Estimated by a model fitted to DFT

We ran ML-HSE06 on a complex of Nb substituting for Si and substitutional Nb on the Si sublattice in alpha-quartz SiO2 (P3221) and found that its E_B (neutral) is 1.1 eV.
We ran surrogate HSE06 on Se on the Si sublattice adjacent to substitutional Sb on the Si site in silicon and found that its binding energy (positive if they attract) (between neutral defects) is 0.78 eV.
When As on C's site next to interstitial K in C (Fd-3m) is calculated with ML-estimated HSE06, the binding energy of the 0 complex is 1.38 eV.
We ran ML-predicted HSE06 on the P_O-Zn_In pair in bixbyite In2O3 (Ia-3) and found that its binding energy associated with P_O(+5) + Zn_In(-1) → P_O–Zn_In(+4) is 3.33 eV.